A fitted model's guesses for materials that may not exist

We ran ML-HSE06 on a learned potential's paths on N vacancy hopping in ordered Ga$_{0.2}$Al$_{0.8}$N (P2$_1$) (ion charge: 2, path: the easiest) and found that its migration barrier is 2.93 eV.
We ran ML-HSE06 on a learned potential's paths on S vacancy hopping in PuO$_2$(SO$_4$) (P$\bar{1}$) (ion charge: 3, path: the easiest) and found that its migration barrier is 2.16 eV.
When La vacancy hopping in bcc La (path: the easiest) is calculated with ML-r2SCAN on a learned potential's paths, the migration barrier is 0.30 eV.
We ran ML-r2SCAN on a learned potential's paths on Mg migration by the interstitial mechanism in DyMg2 (P63/mmc) (path: the easiest) and found that its migration barrier is 0.18 eV.
When Ba vacancy hopping in Ba$_2$Ta$_2$O$_7$ (Cmc2$_1$) (ion charge: 2, path: the easiest) is calculated with ML-HSE06 on a learned potential's paths, the migration barrier is 1.86 eV.
When diffusion of interstitial La in InLa$_2$ (P6$_3$/mmc) (path: the easiest) is calculated with ML-r2SCAN on a learned potential's paths, the migration barrier is 0.18 eV.
We ran ML-r2SCAN+rVV10 on a learned potential's paths on diffusion of interstitial S in Mg$_2$Cd$_7$Hg$_7$S$_{16}$ (Pna2$_1$) (path: the easiest) and found that its migration barrier is 0.52 eV.
We ran ML-r2SCAN+U on a learned potential's paths on O vacancy hopping in PO$_2$ (P4$_2$/mnm) (ion charge: -2, path: the easiest) and found that its migration barrier is 0.92 eV.
We ran ML-r2SCAN on a learned potential's paths on Si migration by the interstitial mechanism in Y3Si5 (Cmcm) (path: the easiest) and found that its migration barrier is 0.69 eV.
We ran ML-HSE06 on a learned potential's paths on O migration by the vacancy mechanism in YSc3O6 (Ia-3) (charge: -2, path: the easiest) and found that its migration barrier is 0.77 eV.
When diffusion of interstitial P in Na$_3$HoIn$_2$P$_8$O$_{26}$ (Cmce) (ion charge: 2, path: the easiest) is calculated with ML-r2SCAN on a learned potential's paths, the migration barrier is 1.38 eV.
We ran ML-HSE06 on a learned potential's paths on diffusion of interstitial Sb in Ba$_2$ZnSb$_2$ (Ibam) (path: the easiest) and found that its migration barrier is 0.51 eV.
We ran ML-HSE06 on a learned potential's paths on Ba migration by the vacancy mechanism in BaPtIr3Se9 (P-6c2) (charge: 2, path: the easiest) and found that its migration barrier is 1.90 eV.
We ran ML-HSE06 on a learned potential's paths on diffusion of interstitial Zn in Zn$_2$(RuO$_3$)Br$_2$ (Pccn) (ion charge: 2, path: the easiest) and found that its migration barrier is 0.58 eV.
When diffusion of interstitial Be in MnBe$_4$VCu$_2$O$_8$ (Pmn2$_1$) (ion charge: 3, path: the easiest) is calculated with ML-r2SCAN+U on a learned potential's paths, the migration barrier is 0.69 eV.
We ran ML-HSE06 on a learned potential's paths on diffusion of interstitial Zn in Zn$_4$S$_3$O (P6$_3$/mmc) (ion charge: 2, path: the easiest) and found that its migration barrier is 0.64 eV.